# Predictions of a model fitted to DFT

amorphous Ti85Sr15 oxynitride with 40% N by ML-r2SCAN (remark: a learned potential made the glass) → predicted E_g (with band tails) 2.2 eV